# Estimates from a network trained on simulations for possibly hypothetical materials (not simulated directly)

ML-r2SCAN meta-GGA run on ZnTiO3 (Pnma), (010) surface finished: surface energy = 1.07 J/m²
ML-HSE06 hybrid DFT run on Ga8GeAs6Te (C2), Te monovacancy (remark: further charges may be stable) finished: transition level above valence band (0/-1) = 0.80 eV